Properties predicted by machine learning for possibly hypothetical materials (not calculations)

formula; space group; system; theory; remark; result
Al2SiO4F2; P42/mnm; (111) surface; ML-r²SCAN; -; ionization potential (IP) 8.06 eV
Ga2MgGeN4; No. 31; -; ML-r2SCAN+rVV10; -; average electron effective mass 0.225 m_0
Tm4O7BCl; No. 14; -; ML-G0W0 with spin-orbit coupling; 4f levels left out; predicted band-gap energy 7.31 eV
GeSiSeS glass (atomic ratio Ge:Si:Se:S = 25:11:22:42); -; -; an ML model of a learned potential; -; mass density (ρ) 2.94 g cm⁻³
(102) La4GeSb2 surface; No. 122; -; ML-RPBE; -; RPBE adsorption energy of N -2.31 eV
Zr8Pt3Ag intermetallic; No. 123; -; ML-r²SCAN; -; ρ(300 K) 27.9 μΩ·cm
Ge–In0.0625Al0.625Ga0.3125As heterointerface on a (001) GaAs substrate; -; -; ML-HSE06 + spin-orbit coupling; this method failed a lab check; Ev(first layer) - Ev(second layer) 0.93 eV
Ca5OS4; No. 79; -; ML-HSE06; -; predicted band-gap energy 3.80 eV